Neural-network predictions for possibly hypothetical materials

AgAlO2 in I-42d, silver vacancy diffusion, ion charge: 1, path: the easiest / ML-r²SCAN+rVV10 on a learned potential's paths / migration barrier Em: 0.3 eV
Pm-3m LaAlO3(110) on Pm-3m BaSnO3(110), fit 2 / ML-r²SCAN+rVV10 (remark: this method failed a lab check) / interfacial work of separation: 3.2 J m-2
SeNb2O8 in C2/m, (20-1) surface / ML-r²SCAN+rVV10 / E_vac − E_VBM: 8.9 eV
crystalline IrC gate on amorphous HfO2, with 4.5 interfacial O atoms per nm² / ML-r2SCAN (remark: a learned potential made the glass) / unrelaxed W_sep: 2.9 J m-2
cubic YIr2(110) contact on tetragonal AlInAs2(112) [zincblende (110)] / ML-r²SCAN+rVV10 with HSE06 band edges (remark: this method failed a lab check) / n-SBH: 0.6 eV
FeSiNi4 (114) in Immm / ML-r2SCAN / WF: 4.9 eV
Li6VCuS6 in Pbam / ML-r²SCAN+rVV10 / bulk modulus K: 37 GPa
Mg2GeSiP4 in I-4, at 300 kelvin / ML-r2SCAN / phonon thermal conductivity of the isotopically pure crystal: 24 W/(m·K)
ScFePd2 (111) in P4/mmm / ML-r2SCAN / WF: 4.1 eV
hexagonal WS2(0001)/cubic Si(111) stack, coincidence cell 3 / ML-r²SCAN+rVV10 (remark: this method failed a lab check) / interfacial work of separation: 0.6 J m-2
ZnAl3SnAs5 in C222, temperature: 300 / ML-r²SCAN+rVV10 / average lattice thermal conductivity κL at 300 K without isotope scattering (Boltzmann transport equation, r2SCAN): 24 W/(m·K)
Sn in R-3m, isolated Sc solute atom / ML-r²SCAN+rVV10 / solution energy relative to the elemental solute: 0.0 eV
C16H17IN2O3 (111) in P-1 / ML-r²SCAN+rVV10 / E_vac − E_VBM: 5.4 eV
amorphous SiO2/HfO2 with an oxide layer of 75% Yb and 25% Ga / ML-r2SCAN (remark: a learned potential made the glass; this method failed a lab check; the HfO2 is largely crystalline) / threshold voltage shift: -0.18 V
trigonal Ti2O(0001) contact on cubic BeS(110) / ML-r²SCAN+rVV10 with HSE06 band edges (remark: this method failed a lab check) / n-SBH: 1.0 eV
monolayer ZrS3 on Cd(10-10) / ML-r²SCAN+rVV10 with HSE06 band edges (remark: this method failed a lab check) / n-SBH: 0.0 eV
ScTa3Ge4 in Pm-3m / ML-r2SCAN / electron-phonon resistivity at 300 K: 41 micro-ohm cm
Tc2Ni14Mo7Pd8W in P3m1, neutral palladium monovacancy, at the Pd-rich extreme / ML-r2SCAN / ΔEf: 1.5 eV
Co6InAs4 (11-20) in P-6m2 / ML-r2SCAN / surface energy γ: 1.3 J m-2
Pt(001) on YF3(001) (β-YF3 structure) / ML-r²SCAN+rVV10 with HSE06 band edges / n-SBH: 5.4 eV
Ga2AsSb(001) covered by Ti4P3 / ML-r²SCAN with HSE06 band edges (remark: this method failed a lab check) / n-SBH: 0.2 eV
Ba2Nb8Ga8Ge3 in Pmm2 / ML-r2SCAN / ωp: 2.2 eV
AlGaSb2(110) covered by Ir2Si / ML-r²SCAN with HSE06 band edges (remark: this method failed a lab check) / n-SBH: 0.4 eV
GdIrGe in Pnma / ML-r2SCAN / enthalpy of formation: -1.0 eV atom⁻¹
LiInMo2O8 in C2/c / ML-r2SCAN / effective mass (holes): 3 m₀
Ru(0001) on Ti2N(110) (anti-rutile structure) / ML-r²SCAN+rVV10 (remark: this method failed a lab check) / interfacial work of separation: 4.1 J m-2
BaHf0.25Ti0.75O3/BaTiO3 on NaTaO3(001) / an ML model of a dielectric-dependent hybrid with spin–orbit coupling (remark: this method failed a lab check) / CBO (second layer − the first layer): 0.1 eV
cubic HfW2(100)/tetragonal Ba2OTe(001) stack / ML-r²SCAN+rVV10 (remark: this method failed a lab check) / interfacial work of separation: 1.3 J m-2
cubic BaF2(111)/orthorhombic antiperovskite Ba3GeO(010) stack / ML-r²SCAN+rVV10 (remark: this method failed a lab check) / interfacial work of separation: 0.6 J m-2
LiIrAsP in P63mc / ML-r2SCAN / bulk modulus K: 121 GPa
Ba2ZrRe5 (01-12) in R-3m / ML-r2SCAN / surface energy γ: 0.9 J m-2
Tm8Zr5NbN14 in P-4m2 / ML-LDA (remark: 4f levels left out) / predicted energy gap: 0.0 eV